cubic SrTiO3(110)/orthorhombic FeSe2(101) interface by ML-r2SCAN+rVV10 with HSE06 band edges -> valence band discontinuity ΔE_v (positive if higher in SrTiO3) -2.27 eV
AlAs0.125Sb0.875/InAs heterojunction on GaSb(110) by ML-HSE06 + SOC (remark: this method failed a lab check) -> conduction band discontinuity ΔE_c (positive if higher in InAs) -1.42 eV
Zn4B6O13 (space group I-43m, #217) by ML-r2SCAN -> predicted VBM–CBM gap 4.16 eV
Sn (space group I41/amd), dilute P solute by ML-r2SCAN -> solution energy referenced to the solute's elemental chemical potential 0.60 eV
La2Cu2Sb (space group P4/mbm) by ML-r2SCAN -> plasma frequency 2.87 eV
Zn0.4375Cd0.5625Se/In0.4375Al0.5625As heterojunction on InP(001) by ML-HSE06 + SOC (remark: this method failed a lab check) -> valence band discontinuity ΔE_v (positive if higher in Zn0.4375Cd0.5625Se) -0.58 eV
Pt(001) on NbC(001) (rock salt structure) by ML-r2SCAN+rVV10 (remark: this method failed a lab check) -> work of separation W_sep 3.49 J m⁻²
PdFeAs2 (space group Pmn21, #31) by ML-r2SCAN -> predicted VBM–CBM gap 0.00 eV
cubic CoAl(110)/rhombohedral InF3(0001) Schottky contact by ML-r2SCAN+rVV10 with HSE06 band edges (remark: this method failed a lab check) -> n-type SBH 0.63 eV
amorphous (Zr0.75Ti0.15Hf0.1)O2 by ML-r2SCAN (remark: a learned potential made the glass) -> low-frequency dielectric constant 24.1
I-43d Y2C3(110) on Pbam PbZrO3(001) by ML-r2SCAN+rVV10 with HSE06 band edges (remark: this method failed a lab check) -> n-type SBH 0.18 eV
amorphous Mg-Al-Si-O (cation ratio Mg:Al:Si = 55:38:7) by an ML model of a learned potential -> density 2.86 g cm⁻³